| formula | symmetry | case | method | median phonon lifetime (heat-carrying modes) [ps] |
|---|---|---|---|---|
| Ag5 O4 Si1 | I4̄ | 300 K | ML-r2SCAN meta-GGA | 2.59 |
| Gd1 Ho3 S6 | P2₁/m | 300 K | ML-r2SCAN meta-GGA | 17.0 |
| copper titanate (CuTiO₃) | C2/c | 300 K | ML-r2SCAN meta-GGA | 7.1 |
| ordered MnBr₀.₅Cl₁.₅ | C2/m | 300 K | ML-r2SCAN+U+rVV10 | 7.0 |